Estimated by a model fitted to DFT

Crystal & Method & Work of separation [J/m²] \\
\hline
Mo$_2$N(100)/hexagonal NbN(10-12) interface & ML-estimated r2SCAN+rVV10 & 3.7 \\
TaSi$_2$(10-10)/PrH$_2$(110) interface & ML-estimated r2SCAN+rVV10 & 2.3 \\